ZnIn₆Sb (space group P4/mmm) by ML-DFT (r2SCAN) → DOS at the Fermi level 0.421 per eV per atom
TaCu₆Ga₂ (space group Immm) by ML-DFT (r2SCAN) → DOS at the Fermi level 0.354 per eV per atom
NiLaCo (space group P3̄m1) by ML-DFT (r2SCAN) → DOS at the Fermi level 0.613 per eV per atom
BiCsAsO6 (space group P-31c) by ML-DFT (r2SCAN) → DOS at the Fermi level 0.233 per eV per atom
Ba₂Mg₁₂Ag₅ (space group Pna2₁) by ML-DFT (r2SCAN) → DOS at the Fermi level 0.511 per eV per atom
Ti8B4N3 (space group C2/m) by ML-DFT (r2SCAN) → DOS at the Fermi level 0.386 per eV per atom
Y8Sc3AsSe4 (space group R-3m) by ML-r2SCAN+rVV10 → DOS at the Fermi level 0.638 per eV per atom
Ta₄MnBi₂ (space group I4/mcm) by ML-DFT (r2SCAN) → DOS at the Fermi level 0.517 per eV per atom